This document contains no calculations or measurements, only machine-learned estimates of what each named method would give. Some random noise has been added.

Here the minimum segregation energy (interface minus semiconductor interior, at the most favourable site) for Sc2O3 on Si3Ge (001) with one Co atom in an interstitial position at the interface (remark: an idealized interface; a learned potential made the glass) is given by estimated DFT (r2SCAN) as about -0.1 eV.
The estimated DFT (r2SCAN) value of the segregation energy per atom (most stable interface position minus a position inside the semiconductor) for the Al-on-Si substitution placed at the LaCu2-on-Si (111) interface (remark: an idealized interface) is about -1.1 eV.
Here the segregation energy (negative when the best interface site is more stable than a site inside the semiconductor) for vanadium at an interstitial site in the interfacial region of Ta5Si3/Si (111) (remark: an idealized interface) is given by estimated DFT (r2SCAN) as -1.83 eV.
Property: interface segregation energy (lowest-energy interface site minus semiconductor bulk site); system: a single vanadium interstitial located at the Si (001)/HfSn (relaxed from COD 2310242) boundary (remark: an idealized interface); estimated DFT (r2SCAN) value: -2.35 eV.
Estimated binding energy Eb for neutral defects (positive = bound) for the complex formed by an arsenic dopant on an oxygen site and nickel at an interstitial site in tetragonal SrTiO3 (estimated hybrid DFT (HSE06)): about 3.61 eV.
If estimated hybrid DFT (HSE06) is used for an arsenic vacancy defect complexed with interstitial hafnium in GaAs, the resulting binding energy (positive if they attract) (between neutral defects) is 2.33 eV.
When an interface holding 3.2e14 Si atoms per square centimetre between Co (0001) and TiN (110) (rock salt structure) (remark: this method has passed no lab check, and failed one on pairs that react) is treated with estimated r2SCAN+rVV10, the work of separation is 2.9 J/m^2.
For the Ru (0001)/SrO (110) (rock salt structure) junction incorporating an amount of O equivalent to 0.56 ML (remark: not checked against measurements), the work of separation at the estimated DFT (r2SCAN) level of theory is 1.0 J/m^2.
Estimated r2SCAN+rVV10 relaxed work of separation (cost per unit area of detaching the film, with the impurity on the more favourable face) for Os (0001)/MoN (10-10) (δ-MoN structure) with 13.2 atoms of B per square nanometre between film and substrate (remark: this method has passed no lab check, and failed one on pairs that react): 3.4 J/m^2.
With estimated r2SCAN+rVV10, the relaxed separation work for a film of Tl (0001) on SiO2 (001) (α-cristobalite structure) with H impurities at 1.2e15 cm⁻² at the interface (remark: this method failed a lab check: a work of adhesion's change between two substrates) is about 0.73 J/m^2.
The entry for the (Mg_B–Sb_B) defect complex in BN (F-43m, cubic) records the estimated hybrid DFT (HSE06) pair binding energy for neutral pair from neutral constituents (energy released on pairing) as 4.76 eV.
Modelling the Al–P complex (Al_i–P_O) in InGaZnO4 (P2/m, #10, an ordered alloy) with estimated hybrid DFT (HSE06), one finds that the binding energy of the complex for neutral pair from neutral constituents (positive means attraction) is 2.1 eV.
For the binding energy E_b (isolated defects minus complex) for neutral defects for the Mo_Ga-Hf_i complex in GaAs (gallium arsenide), the estimated hybrid DFT (HSE06) value is 1.5 eV.
Result for an interface between Hf2La2O7 and Si (001) containing the W_i defect (remark: an idealized interface; a learned potential made the glass), estimated DFT (r2SCAN) level, segregation energy (energy change on moving the dopant from inside the semiconductor to its most stable interface site): 0.4 eV.
